ML-HSE06 with spin–orbit coupling predicts that the Si0.125Ge0.8125Sn0.0625/Ge0.5Si0.5 interface, (110) orientation, at the in-plane lattice constant of Si (remark: this method failed a lab check) has a conduction band discontinuity ΔE_c (positive if higher in Si0.5Ge0.5) of 0.11 eV. ML-r2SCAN meta-GGA gives the (111) surface plane of Na4Ga3Ti3O12Cl [P-43n] an E_surf of 0.91 J/m^2. ML-DD-RSH-CAM predicts that a vacancy on the O sublattice in Ba3In4Si6O17 [C2/c] (remark: further charges may be stable) has a donor level (0/+1) above E_v of 1.72 eV. ML-HSE06 hybrid DFT predicts that interstitial Ru in Eu2RuH6 [Fm-3m] (remark: further charges may be stable) has an acceptor level (−1/0) above E_v of 1.69 eV. an ML model of a dielectric-dependent hybrid with spin–orbit coupling gives the β-Ga1.25Al0.75O3/β-AlGaO3 interface, (−201) orientation, at the in-plane lattice constant of β-Al0.75In0.25GaO3 (remark: this method failed a lab check) a valence band discontinuity ΔE_v (positive if higher in β-Al0.75Ga1.25O3) of 0.07 eV. an ML model of a dielectric-dependent hybrid with spin–orbit coupling gives the Sr0.5Ba0.5HfO3/La0.5Bi0.5In0.5Y0.5O3 interface, (001) orientation, at the in-plane lattice constant of Sr0.5Ca0.5HfO3 (remark: this method failed a lab check) a conduction band discontinuity ΔE_c (positive if higher in La0.5Bi0.5In0.5Y0.5O3) of -0.61 eV. ML-r²SCAN+rVV10 predicts that Cs3NaLiH3Br2 [Pc] has an effective hole mass of 5.1 mₑ. ML-RPBE gives the (212) surface plane of Y2CuGe5Rh3 [P4/mmm] an energy of hydrogen adsorption with the revised Perdew–Burke–Ernzerhof (RPBE) functional of -0.17 eV. ML-r²SCAN+rVV10 with HSE06 band edges predicts that cubic MgTe2(110) on a rhombohedral Ba3V2O8(0001) substrate has a valence band discontinuity ΔE_v (positive if higher in MgTe2) of 2.51 eV. an ML model of the study of a defect (r²SCAN, against HSE06's band edges) gives a Cr-on-Cu substitution in KCuMgSnS4 [P3_1] (remark: further charges may be stable) an E_form (mid-gap Fermi level, growth conditions favoring the defect) of 1.74 eV. ML-r²SCAN+rVV10 predicts that Ba5MgSnB2P12 [P2_12_12_1] has a bulk modulus B_0 of 45.5 GPa. ML-r2SCAN meta-GGA gives amorphous SiO2/HfO2 with an oxide layer of 75% U and 25% Th (remark: a learned potential made the glass; this method failed a lab check; the HfO2 is largely crystalline) a ΔVt of -0.243 V. ML-r²SCAN+rVV10 gives the Ta-terminated TaN(0001) (tungsten carbide type)–Ta(110) interface (remark: this method failed a lab check) a work of separation of 5.82 J/m^2. ML-r2SCAN meta-GGA predicts that a-Zn0.5In0.25Sn0.19Ga0.06O1.345 (remark: a learned potential made the glass) has a total dielectric constant (electronic + ionic) of 14.6. an ML model of the study of a defect (r²SCAN+rVV10, against HSE06's band edges, with one trapped carrier's self-interaction removed) gives a Ho-on-Ca substitution in CaGeF6 [R-3] (remark: further charges may be stable) an E_form (mid-gap Fermi level, growth conditions favoring the defect) of -0.46 eV. ML-r2SCAN meta-GGA gives KLiBeCl4 [Cmm2] a bulk modulus B_0 of 17.8 GPa.